{"formula": "CrF6MnNa (11-21)", "sg": "P321, trigonal", "case": "from the bulk band edges", "xc": "ML-r2SCAN+U", "IP [eV]": 6.96}
{"formula": "K2O3Rh (0001)", "sg": "P6_3/mcm, hexagonal", "case": "from the bulk band edges", "xc": "ML-r²SCAN", "IP [eV]": 1.74}
{"formula": "BaS (110)", "sg": "Fm-3m, cubic", "case": "from the bulk band edges", "xc": "ML-HSE", "IP [eV]": 4.93}
{"formula": "Fe2HgO24P6Sb2 (3-2-12)", "sg": "R-3, rhombohedral", "case": "from the bulk band edges", "xc": "ML-r2SCAN+U", "IP [eV]": 8.61}
{"formula": "Ba7Nb4O21Ti2 (001)", "sg": "P2_1/c, monoclinic", "case": "from the bulk band edges", "xc": "ML-HSE", "IP [eV]": 5.36}
{"formula": "GaCrF6", "sg": "R-3", "case": "(11-20) surface, from the bulk band edges", "xc": "ML-HSE", "IP [eV]": 10.87}
{"formula": "Cu2Nb2O7", "sg": "Fdd2", "case": "(010) surface, from the bulk band edges", "xc": "ML-r²SCAN", "IP [eV]": 6.97}
{"formula": "GeS (010)", "sg": "Cmc2_1, orthorhombic", "case": "from the bulk band edges", "xc": "ML-r2SCAN+rVV10", "IP [eV]": 4.94}
{"formula": "SSc2Se2 (010)", "sg": "C2/m, monoclinic", "case": "from the bulk band edges", "xc": "ML-r2SCAN+rVV10", "IP [eV]": 5.49}
{"formula": "RuS8Ti3 (101)", "sg": "Pnnm, orthorhombic", "case": "from the bulk band edges", "xc": "ML-r²SCAN", "IP [eV]": 5.66}
{"formula": "NiO", "sg": "P63mc", "case": "(0001) surface, from the bulk band edges", "xc": "ML-r²SCAN", "IP [eV]": 5.89}
{"formula": "HgAl2Se2", "sg": "R-3m", "case": "(0001) surface, from the bulk band edges", "xc": "ML-HSE", "IP [eV]": 5.87}